Estimated by a model fitted to DFT

- tetragonal zirconium dioxide in P42/nmc, Zr-vacancy-assisted migration of Zr-site Ca, -6 charge state: ML-predicted HSE06 hybrid DFT migration barrier 2.93 eV
- 3C-silicon carbide in F-43m, Si-vacancy-assisted migration of Si-site F, -1 charge state: ML-estimated r2SCAN meta-GGA migration barrier 5.83 eV
- GaAs in F-43m, Cr migration by the interstitial mechanism, zinc-blende, charge +2: ML-estimated HSE06 hybrid DFT migration barrier 0.8 eV
- SnO2 in P42/mnm, Nb migration by the interstitial mechanism, rutile, charge +5: surrogate r2SCAN meta-GGA migration barrier 1.13 eV
- zinc-blende cadmium telluride in F-43m, W diffusing interstitially, +1 charge state: ML-predicted HSE06 hybrid DFT migration barrier 0.91 eV